Estimated by a model fitted to DFT

Within ML-r²SCAN, I diffusing interstitially in hafnia (P2$_{1}$/c) (monoclinic, singly negative) is found to have a migration barrier of 1.75 eV.
Within surrogate HSE06, the Te$_{\mathrm{As}}$–F$_{\mathrm{As}}$ complex in zinc-blende gallium(III) arsenide (remark: shallow levels aren't counted) is found to have a transition level above valence band (+3/+1) of 0.29 eV.
The Li$_{\mathrm{i}}$–Y$_{\mathrm{Al}}$ complex in wurtzite aluminum nitride (P6$_{3}$mc) was studied in estimated HSE06, where its binding energy (positive if they attract) (Fermi level at the valence band's top) equals 0.11 eV.
Within surrogate HSE06, the Ti$_{\mathrm{B}}$–K$_{\mathrm{B}}$ complex in zinc-blende boron nitride is found to have a binding energy (positive if they attract) (K_B(0) + Ti_B(+1) → K_B–Ti_B(+1)) of 1.32 eV.
Vacancy-mediated S diffusion on the Al sublattice in aluminum (Fm$\bar{3}$m) (fcc) was studied in ML-predicted r²SCAN, where its migration barrier equals 1.34 eV.
Within ML-HSE06, the Y$_{\mathrm{Si}}$–P$_{\mathrm{N}}$ complex in sinoite (disilicon dinitride oxide) is found to have a binding energy (positive if they attract) (P_N(+2) + Y_Si(+1) → P_N–Y_Si(+3)) of 3.16 eV.
Within ML-predicted HSE06, Na in an interstitial position paired with substitutional vanadium on the Ge site in zinc-blende Si$_{0.5}$Ge$_{0.5}$ (modeled as an ordered alloy) (remark: shallow levels aren't counted) is found to have a transition level above valence band (+2/0) of 0.17 eV.
Within surrogate HSE06, the Vac$_{\mathrm{O}}$–Sr$_{\mathrm{Y}}$ complex in C-type yttria is found to have a binding energy (positive if they attract) (Sr_Y(-1) + v_O(+1) → Sr_Y–v_O(0)) of 0.51 eV.